Machine-learning estimates, not calculations

estimated r2SCAN+rVV10 predicts that Pna21 MgSiN2(010) on P3121 AlPO4(10-10) has a work of separation (WoS) of 1.4 J/m^2.
estimated r2SCAN+rVV10 gives platinum(001) on VSi-terminated trivanadium silicide (001) (A15 type) (remark: this method has passed no lab check, and failed one on pairs that react) an interfacial cleavage energy of 5.3 J/m^2.
estimated r2SCAN+rVV10 predicts that Pm-3m TiIr3(110) on P63/mmc Nb4AlC3(0001) has a work of separation (WoS) of 5.8 J/m^2.
estimated r2SCAN+rVV10 predicts that cubic BaNbO3(100) on top of orthorhombic tetraindium triselenide (010) (remark: this method failed a lab check: work of separation) has a work of separation (WoS) of 0.6 J/m^2.
estimated r2SCAN+rVV10 predicts that hexagonal palladium silicide (10-10) on top of orthorhombic trinickel boride (001) has a work of separation (WoS) of 3.8 J/m^2.
estimated r2SCAN+rVV10 gives P21/c MoO2(100) on Pm-3m PrB6(111) a work of separation (WoS) of 1.8 J/m^2.
estimated r2SCAN+rVV10 gives hexagonal ruthenium(0001) on top of rutile iridium oxide (101) a work of separation (WoS) of 3.5 J/m^2.
estimated r2SCAN+rVV10 predicts that Fm-3m HfN(100) on Fm-3m YSb(100) has a work of separation (WoS) of 1.4 J/m^2.